Approximate values from a learned model for real and hypothetical materials:

Task: estimate the ML-r2SCAN with HSE06 band edges result for As incorporated on the Se sublattice in Cu₂MgSnSe₄ in I4̄ (remark: further charges may be stable).
Answer: trap level Et − Ev (0/1-) 0.46 eV

Q: What does ML-HSE06 hybrid DFT give for C on N's site in GaAl7N8 in Cm (remark: further charges may be stable)?
A: The trap level Et − Ev (0/1-) is 1.65 eV.

Task: estimate the ML-HSE06 hybrid DFT result for Ni incorporated on the Cd sublattice in ordered Cd₀.₇₅Zn₀.₂₅Te in P4̄3m (remark: further charges may be stable).
Answer: trap level Et − Ev (0/1-) 1.14 eV

Task: estimate the ML-DD-RSH-CAM result for F incorporated on the O sublattice in Ge(SeO₃)₂ in P2₁/c (remark: further charges may be stable).
Answer: trap level Et − Ev (0/1-) 5.49 eV

Q: What does ML-r2SCAN with HSE06 band edges give for Li incorporated on the Zn sublattice in ZnBeSi₂N₄ in I4̄ (remark: further charges may be stable)?
A: The trap level Et − Ev (0/1-) is 1.05 eV.

Task: estimate the ML-r2SCAN with HSE06 band edges result for O incorporated on the N sublattice in B1 AlN (remark: further charges may be stable).
Answer: trap level Et − Ev (0/1-) 5.72 eV

Task: estimate the ML-r2SCAN with HSE06 band edges result for Ti on Sb's site in Zr2Pt2GaSb in I-42d (remark: further charges may be stable).
Answer: trap level Et − Ev (0/1-) 0.13 eV

Q: What does ML-HSE06 hybrid DFT give for Ag on Sn's site in SnTe in Pnma (remark: further charges may be stable)?
A: The trap level Et − Ev (0/1-) is 0.00 eV.

Task: estimate the ML-HSE06 hybrid DFT result for Cl incorporated on the O sublattice in barytocalcite BaCa(CO₃)₂ (remark: further charges may be stable).
Answer: trap level Et − Ev (0/1-) 3.59 eV

Task: estimate the ML-r2SCAN with HSE06 band edges result for a N-site vacancy in Hf₃O₃N₂ in Cm (remark: further charges may be stable).
Answer: trap level Et − Ev (0/1-) 3.96 eV

Task: estimate the ML-HSE06 hybrid DFT result for W incorporated on the Ti sublattice in SrTiN₂ in P4/nmm (remark: further charges may be stable).
Answer: trap level Et − Ev (0/1-) 2.41 eV

Task: estimate the ML-r2SCAN+rVV10 with HSE06 band edges result for Sb incorporated on the Sn sublattice in Cu₂CdSnTe₄ in I4̄2m (remark: further charges may be stable).
Answer: trap level Et − Ev (0/1-) 0.67 eV

Q: What does ML-HSE06 hybrid DFT give for O incorporated on the As sublattice in CaGa₂As₂ in R3̄m (remark: further charges may be stable)?
A: The trap level Et − Ev (0/1-) is 0.00 eV.

Task: estimate the ML-HSE06 hybrid DFT result for Nb incorporated on the Zr sublattice in Sr₂Zr₃O₈ in C2/m (remark: further charges may be stable).
Answer: trap level Et − Ev (0/1-) 4.84 eV

Q: What does ML-r2SCAN with HSE06 band edges give for Mg incorporated on the Er sublattice in NaErO₂ in C2/c (remark: further charges may be stable; 4f levels left out)?
A: The trap level Et − Ev (0/1-) is 1.18 eV.

Task: estimate the ML-HSE06 hybrid DFT result for Mg on Sc's site in BaSc2Si3O10 in P21/m (remark: further charges may be stable).
Answer: trap level Et − Ev (0/1-) 0.83 eV

Q: What does ML-DD-RSH-CAM give for N incorporated on the Te sublattice in Cu₂HgSiTe₂S₂ in C2 (remark: further charges may be stable)?
A: The trap level Et − Ev (0/1-) is 0.16 eV.

Q: What does ML-HSE06 hybrid DFT give for N incorporated on the O sublattice in Li₈PbO₆ in R3̄ (remark: further charges may be stable)?
A: The trap level Et − Ev (0/1-) is 2.35 eV.

Task: estimate the ML-r2SCAN with HSE06 band edges result for antisite S on the Ti sublattice in TiSn₃Ge₄S₁₆ in I4̄ (remark: further charges may be stable).
Answer: trap level Et − Ev (0/1-) 1.88 eV

Q: What does ML-HSE06 hybrid DFT give for Li on Hg's site in Ni2HgGeO4 in Pmn21 (remark: further charges may be stable)?
A: The trap level Et − Ev (0/1-) is 0.49 eV.

Task: estimate the ML-r2SCAN with HSE06 band edges result for Y incorporated on the Sn sublattice in Cd₂SnGeP₄ in I4̄ (remark: further charges may be stable).
Answer: trap level Et − Ev (0/1-) 0.06 eV

Q: What does ML-HSE06 hybrid DFT give for La incorporated on the N sublattice in α-Ge₃N₄ (remark: further charges may be stable)?
A: The trap level Et − Ev (0/1-) is 3.13 eV.

Task: estimate the ML-r2SCAN+rVV10 with HSE06 band edges result for O incorporated on the Cl sublattice in ordered MgBr₀.₅Cl₁.₅ in R3̄m (remark: further charges may be stable).
Answer: trap level Et − Ev (0/1-) 2.00 eV

Task: estimate the ML-HSE06 hybrid DFT result for N incorporated on the O sublattice in BaBi₂B₄O₁₀ in P2₁/c (remark: further charges may be stable).
Answer: trap level Et − Ev (0/1-) 1.74 eV